Calculated results with some random noise added

The Cd-P pair (Cd$_{Ga}$–P$_{N}$) in α-gallium(III) nitride was studied in approximate HSE06 hybrid DFT (remark: Cd_Ga–P_N(+5) can rearrange into a lower defect; Cd_Ga–P_N(+5) may not be converged; Cd_Ga–P_N can rearrange into a lower defect), where its binding energy (positive if they attract) (Cd_Ga(+1) + P_N(+1) + 3 h⁺ → Cd_Ga–P_N(+5)) equals 3.27 eV. The Sb-H pair (Sb$_{Si}$–H$_{i}$) in elemental silicon-I was studied in approximate HSE06 hybrid DFT, where its binding energy (positive if they attract) (between neutral defects) equals 1.55 eV. Within approximate HSE06 hybrid DFT, the Ag-H pair (Ag$_{Zn}$–H$_{i}$) in wurtzite zinc(II) oxide [P6$_{3}$mc] is found to have a binding energy (positive if they attract) (between neutral defects) of 2.32 eV. C on O's site next to a vacancy of O in HfO2 [Pca21] was studied in approximate HSE06 hybrid DFT, where its binding energy (positive if they attract) (C_O(0) + v_O(+2) → C_O–v_O(+2)) equals 1.35 eV. Within approximate HSE06 hybrid DFT, the C-vacancy pair (C$_{O}$–V$_{O}$) in monoclinic zirconium oxide [P2$_{1}$/c] (remark: C_O–v_O(+8) is lower with its parts further apart; the host may rearrange around C_O–v_O(+8); C_O–v_O(+8) may not be converged; C_O(+6) may not be converged) is found to have a binding energy (positive if they attract) (C_O(+6) + v_O(+2) → C_O–v_O(+8)) of -1.79 eV.